Al(111)/monolayer SnS2 by ML-r2SCAN+rVV10 with HSE06 band edges (remark: this method failed a lab check) -> n-type SBH 0.9 eV
monolayer PtTe2 on As(0001) by ML-r2SCAN+rVV10 with HSE06 band edges (remark: this method failed a lab check) -> n-type SBH 0.4 eV
Cu(111)/monolayer PbI2 by ML-r2SCAN+rVV10 with HSE06 band edges (remark: this method failed a lab check) -> n-type SBH -0.1 eV
ZrC(100)/monolayer ZrNCl by ML-r2SCAN+rVV10 with HSE06 band edges (remark: this method failed a lab check) -> n-type SBH 0.1 eV